A fitted model's guesses

According to ML-DFT (r2SCAN), SrAu₄B₂ [No. 140] has a least unscreened plasma energy over polarisations of 4.02 eV.
At the ML-DFT (r2SCAN) level, Os₅ZnGe₄ [No. 153] shows a least unscreened plasma energy over polarisations of 2.15 eV.
At the ML-DFT (r2SCAN) level, VSn₂Ir₃ [No. 47] shows a least unscreened plasma energy over polarisations of 2.69 eV.
At the ML-DFT (r2SCAN) level, Eu3Zr10Mn2Ir8Pt2 [P4/mmm] shows a least unscreened plasma energy over polarisations of 1.41 eV.
According to ML-DFT (r2SCAN), MgFeGa [Imma] has a least unscreened plasma energy over polarisations of 3.02 eV.
According to ML-DFT (r2SCAN), MgPd4Al3 [P4/mmm] has a least unscreened plasma energy over polarisations of 7.34 eV.
According to ML-DFT (r2SCAN), Mg2CuZn5 [Pbam] has a least unscreened plasma energy over polarisations of 8.23 eV.
According to ML-DFT (r2SCAN), ZnAg6O8(PO3) [Fmm2] has a least unscreened plasma energy over polarisations of 1.06 eV.
At the ML-DFT (r2SCAN) level, Zr₄N₅ [No. 87] shows a least unscreened plasma energy over polarisations of 3.10 eV.
According to ML-DFT (r2SCAN), Zr₃Mo₄Au [No. 47] has a least unscreened plasma energy over polarisations of 3.99 eV.
According to ML-DFT (r2SCAN), Sc₂TaTi₂Zn₄Ni₄Ge [No. 65] has a least unscreened plasma energy over polarisations of 2.03 eV.
According to ML-DFT (r2SCAN), La₂Mo₃Zn₄Rh [No. 115] has a least unscreened plasma energy over polarisations of 2.03 eV.
At the ML-DFT (r2SCAN) level, W₃Mn [No. 65] shows a least unscreened plasma energy over polarisations of 4.43 eV.
At the ML-DFT (r2SCAN) level, ZrNiGa [No. 12] shows a least unscreened plasma energy over polarisations of 3.11 eV.
According to ML-r2SCAN+rVV10, Sr₂GaTe [No. 63] has a least unscreened plasma energy over polarisations of 0.45 eV.
At the ML-DFT (r2SCAN) level, CaHfAsN [No. 160] shows a least unscreened plasma energy over polarisations of 1.24 eV.
At the ML-DFT (r2SCAN) level, BaRuSi₂ [No. 11] shows a least unscreened plasma energy over polarisations of 2.42 eV.
At the ML-DFT (r2SCAN) level, Hf₂ZrTi₆Pt₃ [No. 12] shows a least unscreened plasma energy over polarisations of 2.12 eV.
According to ML-DFT (r2SCAN), Ni₂TiGe [No. 11] has a least unscreened plasma energy over polarisations of 2.58 eV.
According to ML-DFT (r2SCAN), Zr₂Co₅B₄ [No. 69] has a least unscreened plasma energy over polarisations of 2.59 eV.
According to ML-DFT (r2SCAN), BaY₂Mg₄ZnFe₂ [No. 127] has a least unscreened plasma energy over polarisations of 1.89 eV.
According to ML-DFT (r2SCAN), MnGaSi [No. 123] has a least unscreened plasma energy over polarisations of 2.26 eV.
According to ML-DFT (r2SCAN), Nb₂P [No. 189] has a least unscreened plasma energy over polarisations of 2.23 eV.
At the ML-DFT (r2SCAN) level, CoV₃Zn [No. 74] shows a least unscreened plasma energy over polarisations of 2.09 eV.